Estimates, from a fitted model

Columns: ML-estimated thermal conductivity k [W/(m K)]; ML-estimated shear modulus [GPa]; ML-estimated linear thermal expansion coefficient [10⁻⁶/K]; ML-estimated formation enthalpy [eV per atom]; ML-estimated volume per atom V₀ [Å³]
In$_{2}$B$_{2}$Sb$_{2}$Se$_{4}$O$_{5}$: 1.5 14 13.2 -1.3 20.8
SbF$_{5}$ (antimony(V) fluoride): 2.6 14 26.0 -2.3 15.06
Ca$_{0.76}$Mg$_{0.24}$CO$_{3}$: 2.6 37 15.2 -2.5 11.35
CsAlZnF$_{6}$: 1.8 27 17.3 -3.4 14.64
Li6Al2Cu3F18: 2.4 36 17.6 -3.0 10.31
BeSiP$_{2}$: 65 72 4.3 -0.50 16.54
CsSeO$_{2}$F: 0.8 9 37.2 -1.7 20.5
TlBiO$_{2}$: 1.9 15 16.3 -1.0 19.65
Sr$_{2}$Si$_{3}$O$_{8}$ (C2/m, no. 12): 2.8 56 9.3 -3.3 12.81
YCuSb: 4.6 48 13.7 -0.77 21.8
LiY0.99Er0.01F4: 5.6 35 11.9 -4.1 11.95
Ag$_{8}$SiSe$_{6}$: 0.25 13 18.0 -0.23 21.9
ScSbSe$_{4}$: 1.5 18 13.0 -0.9 25.5
AgAl$_{3}$S$_{2}$As$_{2}$: 2.2 29 5.7 -0.75 21.6
BaGdAgTe$_{3}$ (Cmcm, no. 63): 0.8 20 15.6 -1.4 32.0
Y$_{2}$Cd$_{3}$H$_{12}$: 2.1 25 19.6 -0.19 10.64